Predictions of a model fitted to DFT

- a-La-Ta-Hf-O (cation ratio La:Ta:Hf = 59:31:10): ML-r2SCAN+rVV10 (remark: a learned potential made the glass) E_form -3.58 eV atom⁻¹
- Ge8H5CuO4 (P21/m): ML-HSE estimated energy band gap 1.50 eV
- CrIn2F4 (I4/mmm, no. 139): ML-r2SCAN+U Drude plasma frequency 2.17 eV
- W2B on Si(111), with segregated Pt: ML-r2SCAN with HSE06 band edges (remark: this method failed a lab check) Schottky barrier to the conduction band 0.66 eV
- Ba3W2O9 (R-3c), La on Ba's site, in the growth that favours it most: ML-r2SCAN with HSE06 band edges (remark: further charges may be stable) formation energy for EF in the middle of the band gap -0.34 eV
- monolayer SnSe on NiSi2(110): ML-r2SCAN+rVV10 work per unit area to rigidly separate the interface 0.68 J m⁻²
- tungsten (Im-3m, no. 229), dilute-limit Zr incorporation: ML-r²SCAN solution energy relative to the elemental solute 0.12 eV
- NpPbCs2S4 (P2/m, no. 10): ML-r2SCAN+rVV10 effective mass (holes) 0.88 m_0
- Sn3AgLuBa (11-20) surface (P-3, no. 147): ML-r²SCAN workfunction 3.80 eV
- film of cubic Rb2PbCl6(100) on hexagonal BeO(10-10): ML-r2SCAN+rVV10 (remark: this method failed a lab check) W_sep 0.29 J m⁻²
- Sn3Ga6La3Ba2 (C2/c, no. 15): ML-r²SCAN intrinsic resistivity at 300 K 119 μΩ-cm
- LiTaO3(11−20)–TiN(001) interface: ML-r2SCAN+rVV10 with HSE06 band edges Schottky barrier to the conduction band 0.94 eV